a LaZn$_5$ contact to AlGaAs$_2$(001) was studied in ML-r2SCAN with HSE06 band edges (remark: this method failed a lab check), where its electron barrier equals 0.63 eV.
a MoIr$_3$ contact to AlN(0001) was studied in ML-r2SCAN with HSE06 band edges (remark: this method failed a lab check), where its electron barrier equals 3.40 eV.
Within ML-r2SCAN with HSE06 band edges, an YIn$_3$ contact to AlAs(001) (remark: this method failed a lab check) is found to have an electron barrier of 0.52 eV.
a BaSi$_6$ contact to AlGaSb$_2$(110) was studied in ML-r2SCAN with HSE06 band edges (remark: this method failed a lab check), where its electron barrier equals 0.44 eV.
a ZrRu contact to c-BN(110) was studied in ML-r2SCAN with HSE06 band edges (remark: this method failed a lab check), where its electron barrier equals 2.91 eV.
Within ML-r2SCAN with HSE06 band edges, Ti3Pt5 on AlGaN2(10-10) (remark: this method failed a lab check) is found to have an electron barrier of 1.62 eV.
a RhSi contact to β-Ga$_2$O$_3$(100) was studied in ML-r2SCAN with HSE06 band edges (remark: this method failed a lab check), where its electron barrier equals 0.43 eV.
TiPt3 on α-Ga2O3(0001) was studied in ML-r2SCAN with HSE06 band edges (remark: this method failed a lab check), where its electron barrier equals 0.78 eV.
a ScZn contact to AlSb(001) was studied in ML-r2SCAN with HSE06 band edges (remark: this method failed a lab check), where its electron barrier equals 0.75 eV.
Within ML-r2SCAN with HSE06 band edges, a VGe$_2$ contact to 4H-SiC(000$\bar{1}$) (remark: this method failed a lab check) is found to have an electron barrier of 1.85 eV.
Within ML-r2SCAN with HSE06 band edges, VRh on AlGaAs2(001) (remark: this method failed a lab check) is found to have an electron barrier of 0.90 eV.
Within ML-r2SCAN with HSE06 band edges, a NbO contact to H-terminated diamond(111) (remark: this method failed a lab check) is found to have an electron barrier of 4.65 eV.